SbP3N6 in P-43m, No. 215, P self-interstitial (P_i) by ML-HSE06 (remark: further charges may be stable) -> trap level Et − Ev (0/+) 2.51 eV
Ag2AlSbS4 in P1, No. 1 by ML-r2SCAN (remark: without LO-TO splitting) -> highest Γ-point phonon frequency 440 1/cm
La3BiO2 in I4/mmm by ML-r2SCAN+rVV10 -> predicted band-gap energy 0.00 eV
(001) Ca2Zr3O8 surface in C2/m, No. 12, from the bulk band edges by ML-HSE06 -> ionization energy 7.17 eV
Ni5CuAl2 in I4/mmm, No. 139 by ML-r2SCAN -> electrical resistivity at 300 K 10.5 micro-ohm cm
CuMnRh2O5 in Cmcm by ML-r2SCAN+U -> E_form -1.16 eV/atom
EuGa2AmO6 in Imm2, No. 44 by ML-r2SCAN -> E_form -2.69 eV/atom
TlIn5O6 in P2_1/m, No. 11, O_i migration, path: the easiest by ML-HSE06 on a learned potential's paths -> migration barrier Em 1.29 eV